Estimated by a model fitted to DFT

estimated HSE06 predicts that one Ba atom in place of a host Mo atom as a nearest neighbour of substitutional Ga on the Mo site in 2H-MoS2 has a pair binding energy for a Fermi level at the valence band's top of 1.47 eV. surrogate HSE06 predicts that the first-neighbour pair formed by the N_O substitutional defect and the Ta_In substitutional defect in bixbyite In2O3 (remark: shallow levels aren't counted) has a thermodynamic +3/+1 level above the valence band of 0.94 eV. estimated HSE06 predicts that mobile interstitial Ge with charge 0 in BeO (wurtzite) has a migration enthalpy of 1.01 eV. ML-HSE06 predicts that N on O's site next to interstitial Mn in rutile GeO2 (remark: shallow levels aren't counted) has a E(+2/+1) − E_VBM of 1.89 eV.